1L-WS2/Rh(111) by ML-r2SCAN+rVV10 with HSE06 band edges (remark: this method failed a lab check) -> n-type Schottky barrier height 0.9 eV
Cs2KBr3 (R-3) by ML-r2SCAN+rVV10 -> conduction-band effective mass 0.4 m_e